Estimates for ideal, clean interfaces

compound  functional  remark  ideal work of separation [J/m²]
zinc rhodium oxide (110) (Fd-3m)/aluminum fluoride (11-20) (R-3c) interface  surrogate r²SCAN+rVV10  -  0.79
Nb3Se4(10-10) (P6_3/m)/niobium triselenide (001) (P2_1/m) interface  surrogate r²SCAN+rVV10  -  1.4
Pmn21 Cu3AsS4(010) on R-3m GaGeTe(0001)  surrogate r²SCAN+rVV10  -  0.29
dicesium trisulfide (110) (Cmc2_1)/gallium arsenide (111)A (F-43m) interface  surrogate r²SCAN+rVV10  -  0.49
lanthanum monosulfide (100) (Fm-3m)/titanium diantimonide (110) (I4/mcm) interface  surrogate r²SCAN+rVV10  -  1.47
NbIr3(111) (Pm-3m)/TiIr3(111) (Pm-3m) interface  surrogate r²SCAN+rVV10  -  6.39
Ti6Ge5(010) (Ibam)/aluminum antimonide (110) (F-43m) interface  surrogate r²SCAN+rVV10  this method failed a lab check: work of separation  1.46
LaNi2(111) (Fd-3m)/KErS2(10-14) (R-3m) interface  surrogate r²SCAN+rVV10  this method failed a lab check: work of separation  1.25
sodium(110) (Im-3m)/Zr2InN(0001) (P6_3/mmc) interface  surrogate r²SCAN+rVV10  -  1.24
TmNiSb(110) (F-43m)/magnesium scandium sulfide (110) (Fd-3m) interface  surrogate r²SCAN+rVV10  -  1.33
P21/m HfTe3(001) on Fd-3m MgAl2O4(110)  surrogate r²SCAN+rVV10  this method failed a lab check: work of separation  0.4
titanium trialuminide (112) (I4/mmm)/CaMg2As2(0001) (P-3m1) interface  surrogate r²SCAN+rVV10  this method failed a lab check: work of separation  1.16
BaNbO3(111) (Pm-3m)/nickel arsenide (10-10) (P6_3/mmc) interface  surrogate r²SCAN+rVV10  -  2.45
YGe3(001) (Cmcm)/platinum ditelluride (0001) (P-3m1) interface  surrogate r²SCAN+rVV10  -  0.91
molybdenum monocarbide (10-11) (P-6m2)/Ir3Si(110) (I4/mcm) interface  surrogate r²SCAN+rVV10  -  5.25
tantalum(111) (Im-3m)/boron phosphide (110) (F-43m) interface  surrogate r²SCAN+rVV10  this method failed a lab check: work of separation  3.27
bismuth vanadate (11-1) (C2/c)/boron arsenide (110) (F-43m) interface  surrogate r²SCAN+rVV10  -  1.22
Nb3B2(110) (P4/mbm)/dysprosium dihydride (111) (Fm-3m) interface  surrogate r²SCAN+rVV10  -  2.69
I4/mcm Ta2B(001) on Pm-3m YbPd(110)  surrogate r²SCAN+rVV10  -  2.95
molybdenum ditelluride (001) (P2_1/m)/niobium monoboride (010) (Cmcm) interface  surrogate r²SCAN+rVV10  -  2.04
LaZn(110) (Pm-3m)/CaAg(010) (Cmcm) interface  surrogate r²SCAN+rVV10  -  1.27
ScPd3(111) (Pm-3m)/MgCu2(111) (Fd-3m) interface  surrogate r²SCAN+rVV10  -  3.44
cesium auride (110) (Pm-3m)/cesium lead bromide (110) (Pm-3m) interface  surrogate r²SCAN+rVV10  -  0.35
Ti5Se4(100) (I4/m)/molybdenum disulfide (0001) (P6_3/mmc) interface  surrogate r²SCAN+rVV10  this method failed a lab check: work of separation  0.3
R-3m PtCoO2(01-12) on I41/amd LuVO4(110)  surrogate r²SCAN+rVV10  this method failed a lab check: work of separation  1.06
P-1 Ca2V2O7(101) on Fm-3m Rb2SnCl6(100)  surrogate r²SCAN+rVV10  -  0.64
LaCd(110) (Pm-3m)/potassium chloride (110) (Fm-3m) interface  surrogate r²SCAN+rVV10  this method failed a lab check: work of separation  0.49
nickel ditelluride (0001) (P-3m1)/Ru5Si3(100) (Pbam) interface  surrogate r²SCAN+rVV10  -  2.43
rhenium(0001)/tungsten dioxide (100) interface  surrogate r²SCAN+rVV10  this method has passed no lab check, and failed one on pairs that react  2.18
Pt(111) on W-ended WC(0001) (tungsten carbide structure)  surrogate r²SCAN+rVV10  this method has passed no lab check, and failed one on pairs that react  5.69
osmium(0001)/hafnium disilicide (111) interface  surrogate r²SCAN+rVV10  this method has passed no lab check, and failed one on pairs that react  4.47
yttrium monoselenide (100) (Fm-3m)/vanadium phosphide (10-10) (P6_3/mmc) interface  surrogate r²SCAN+rVV10  -  1.66